1. orthorhombic Pb2P2O7 (#65): ML-r2SCAN mean electron mass 0.64 m_e
2. hexagonal ErScC6N6 (#194): ML-r2SCAN mean electron mass 1.29 m_e
3. amorphous As61Se26Si13: ML-HSE06 (remark: a learned potential made the glass) predicted gap without tail states 1.94 eV
4. amorphous MgO/Y2O3-doped SiO2 (11.6 mol% MgO and 5.3 mol% Y2O3): ML-HSE06 (remark: a learned potential made the glass) predicted gap with tail states 5.83 eV
5. monoclinic ZnAsS3 (#12), zinc-site potassium, growth conditions giving the lowest defect formation energy: ML-r²SCAN with HSE06 band edges (remark: further charges may be stable) formation energy with Fermi level in mid gap 1.40 eV
6. tetragonal MgGeP2 (#122), germanium-site aluminum: ML-r²SCAN with HSE06 band edges (remark: further charges may be stable) transition level above valence band (0/-1) 0.11 eV
7. triclinic Rh2RuAg2ZrSe2O6 (#2): ML-HSE06 predicted band gap 1.12 eV
8. tetragonal Rh-Ir compound RhIr4 (#87), (100) facet: ML-r²SCAN+rVV10 surface energy 3.47 J/m2
9. Zn on top of amorphous HfO2, with 2 interfacial O atoms per nm²: ML-r2SCAN (remark: a learned potential made the glass) unrelaxed work of separation 2.01 J/m²
10. hexagonal BiTeCl (#186), T = 300 K: ML-r²SCAN+rVV10 isotopically pure lattice thermal conductivity 2.34 W/(m K)
11. In0.4375Al0.5625As0.25P0.75/CdS on GaAs(001): ML-HSE06 + SOC (remark: this method failed a lab check) electron barrier from the first layer into the second -0.85 eV
12. ZrAg on top of ZnTe(001): ML-r2SCAN interface energy -0.09 J/m²
13. monoclinic SrKSbS3 (#14): ML-r²SCAN+rVV10 shear modulus 15.5 GPa
14. monoclinic thallium indium sulfide (TlIn5S6) (#11): ML-r²SCAN and r²SCAN+rVV10 static permittivity 23.7
15. orthorhombic CaBiO4B (#62): ML-r2SCAN electronic permittivity 3.79
16. orthorhombic Li20CsAt2CN13 (#19), cesium vacancy migration, ion charge: 3, path: the easiest: ML-r²SCAN on a learned potential's paths migration barrier 0.69 eV